BaC$_2$O$_2$N$_2$ (R$\bar{3}$c) by ML-DFT-r2SCAN -> heat of formation -1.37 eV per atom
monoclinic Al$_2$O$_3$(100)/SrMg$_2$As$_2$(0001) interface by ML-r²SCAN+rVV10 (remark: this method failed a lab check) -> ideal work of separation (W$_{sep}$) 0.64 J/m2
Cd$_{0.125}$Mg$_{0.875}$S$_{0.9375}$Se$_{0.0625}$/InGaP (62.5% In) interface, coherently strained to (001)-oriented GaAs by ML-HSE06 + SOC (remark: this method failed a lab check) -> E$_c$(second layer) - E$_c$(first layer) -0.39 eV
La3RhSi2 (Pnma), neutral Si vacancy, Si-rich by ML-DFT-r2SCAN -> formation enthalpy 2.38 eV
Ca$_9$Sn$_3$Si$_4$O$_{16}$I$_8$ (P1) by ML-r²SCAN+rVV10 (remark: without LO-TO splitting) -> highest optical phonon frequency at Γ 1055 1/cm
amorphous TaTiGeO$_x$ (Ta:Ti:Ge = 80:11:9) by ML-DFT-r2SCAN (remark: a learned potential made the glass) -> static relative permittivity ε$_r$ 18.3
I4/mmm ZrAl3(101) on F-43m AlAs(110) by ML-r²SCAN+rVV10 (remark: this method failed a lab check) -> ideal work of separation (W$_{sep}$) 1.62 J/m2
Nb$_3$Te$_4$(10$\bar{1}$0)/BiNbO$_4$(010) interface by ML-r²SCAN+rVV10 (remark: this method failed a lab check) -> ideal work of separation (W$_{sep}$) 1.32 J/m2
BiGaO$_3$ (R$\bar{3}$), N-on-O substitution (N$_{O}$) by ML-r²SCAN with HSE06 band edges (remark: further charges may be stable) -> ε(0/1−) − E$_v$ 1.53 eV
HfPdCu$_4$ (F$\bar{4}$3m) by ML-DFT-r2SCAN -> modulus of rigidity 72 GPa
Zn$_2$BeCl$_6$ (C2/c) by ML-DFT-HSE06 -> predicted E$_{gap}$ 5.91 eV
Sr$_{25}$Si$_8$HgRuO$_{45}$ (P$\bar{1}$), temperature: 300 by ML-DFT-r2SCAN -> κ$_L$ (avg., isotopically pure, 300 K, r2SCAN-BTE) 1.06 W/(m K)
CaMgSi (Pnma), (121) surface by ML-DFT-r2SCAN -> surface energy per unit area 0.97 J/m2
SrMgPd (Pnma) by ML-DFT-r2SCAN -> room-temperature resistivity 14.0 micro-ohm cm
amorphous hafnium silicon zirconium oxide (Si/(Hf+Si+Zr) = 0.34, Zr/(Hf+Si+Zr) = 0.14) by ML-DFT-r2SCAN (remark: a learned potential made the glass) -> static relative permittivity ε$_r$ 12.7
monolayer PtS$_2$ in contact with Zn(0001) by ML-r²SCAN+rVV10 -> energy per unit area to separate the interface into unrelaxed slabs 0.58 J/m2
CaO (Fm$\bar{3}$m), neutral Ca-site vacancy (V$_{Ca}$), μ_Ca at the Ca-rich limit by ML-DFT-r2SCAN -> formation enthalpy 9.25 eV
AlSb/In0.5Al0.5As0.75Sb0.25 on In0.0625Ga0.9375Sb(001) by ML-HSE06 + SOC (remark: this method failed a lab check) -> E$_c$(second layer) - E$_c$(first layer) -0.77 eV
NaNbO3 (P4/mbm), (100) surface by ML-DFT-r2SCAN -> surface energy per unit area 0.99 J/m2
amorphous HfAlMgTaO$_x$ (Hf:Al:Mg:Ta = 76:9:8:7) by ML-r²SCAN+rVV10 (remark: a learned potential made the glass) -> Young's modulus of elasticity 147 GPa
BaCa$_3$GdSbO$_{10}$ (R$\bar{3}$) by ML-DFT-r2SCAN -> modulus of rigidity 53 GPa
amorphous Al57B34La9 oxynitride with 68% N by ML-DFT-r2SCAN (remark: a learned potential made the glass) -> static relative permittivity ε$_r$ 10.6
amorphous Er2Mg2O5 on 4H-SiC by ML-r²SCAN with hybrid band edges (remark: a learned potential made the glass; this method failed a lab check; 4f levels left out) -> E$_c$(insulator) - E$_c$(semiconductor) -0.06 eV
Nb$_{12}$SiTc$_6$Ge$_2$Ru$_3$ (Pm$\bar{3}$), (210) slab by ML-DFT-r2SCAN -> work function 4.11 eV
Ti$_2$Ir$_3$Au$_3$ (Pmm2) by ML-DFT-r2SCAN -> modulus of rigidity 78 GPa
Ac$_2$P$_3$N$_7$ (C2/c) by ML-r²SCAN+rVV10 -> predicted E$_{gap}$ 3.49 eV
RaSiO3 (R-3m), (10-14) surface, from the bulk band edges by ML-DFT-HSE06 -> valence band maximum below the vacuum level 5.54 eV
Ba$_2$GeS$_4$ (Fd$\bar{3}$m), (110) slab by ML-r²SCAN+rVV10 -> surface energy per unit area 0.47 J/m2
MnFeNi4Pd2 (P4/mmm) by ML-DFT-r2SCAN -> modulus of rigidity 81 GPa
ZrTi$_3$MoC$_3$N$_2$ (P2$_1$/m) by ML-DFT-HSE06 -> predicted E$_{gap}$ 0.00 eV
crystalline Zr$_3$Ti on an a-ZrO$_2$ substrate by ML-DFT-r2SCAN (remark: a learned potential made the glass) -> work per unit area to separate the interface without relaxation 4.51 J/m2
amorphous Ge–As–Te (29 at.% Ge, 30 at.% As and 41 at.% Te) by ML-r²SCAN+rVV10 (remark: a learned potential made the glass) -> Young's modulus of elasticity 25.9 GPa